Surrogate-model predictions

I4/mmm HfH2(112) on P21/m Ta2Se3(10-1) | ML-predicted r2SCAN+rVV10 | separation work 1.3 J/m²
orthorhombic YGe(010)/orthorhombic BaCu4S3(011) stack | ML-predicted r2SCAN+rVV10 (remark: this method failed a lab check: work of separation) | separation work 1.69 J/m²